Estimated by a model fitted to DFT

| Formula | Space group | System | Functional | Result |
|---|---|---|---|---|
| AlAs | F-43m | Ga migration by the vacancy mechanism, zinc-blende, on As's site, paired with a vacancy of As, charge -1 | ML-predicted r²SCAN | migration barrier 2.66 eV |
| rutile TiO2 | P42/mnm | Re on Ti's site next to interstitial H | ML-estimated HSE | binding energy (positive if they attract) (Fermi level at mid-gap) 0.04 eV |
| Ge | Fd-3m | W migration by the vacancy mechanism, diamond-cubic, on Ge's site, paired with a vacancy of Ge, charge -2 | estimated r²SCAN | migration barrier 1.68 eV |
| GaN | - | diffusion of interstitial hydrogen, charge state -1 | ML-predicted r²SCAN | migration barrier 1.68 eV |
| GaSb | - | diffusion of the Ca(Ga)-V(Ga) complex, charge state -4 | ML-estimated r²SCAN | migration barrier 2.11 eV |
| o-HfO₂ | Pca2₁ | Si(O)-Niᵢ pair | estimated HSE | binding energy (positive if they attract) (Si_O(-2) + Ni_i(0) → Si_O–Ni_i(-2)) 1.07 eV |
| monoclinic ZrO2 | P21/c | Ba on Zr's site next to interstitial H | surrogate HSE | binding energy (positive if they attract) (Fermi level at the host's own trapped hole's level) 0.09 eV |
| θ-Al₂O₃ | - | Liᵢ-Mnᵢ pair | surrogate HSE | binding energy (positive if they attract) (Li_i(+1) + Mn_i(-1) → Li_i–Mn_i(0)) 1.19 eV |
| monoclinic Ga₂O₃ | - | Nb(Ga)-Hᵢ pair | ML-predicted HSE | binding energy (positive if they attract) (Nb_Ga(0) + H_i(+1) → Nb_Ga–H_i(+1)) 0.12 eV |
| cuprite Cu₂O | - | Br(O)-Si(Cu) pair | ML-estimated HSE | binding energy (positive if they attract) (Fermi level at the valence band's top) -0.64 eV |
| molybdenite (MoS₂) | P6₃/mmc | W(Mo)-Naᵢ pair | surrogate HSE | binding energy (positive if they attract) (between neutral defects) -0.1 eV |
| cubic Y2O3 | Ia-3 | interstitial H next to interstitial H | surrogate HSE | binding energy (positive if they attract) (between neutral defects) 4.28 eV |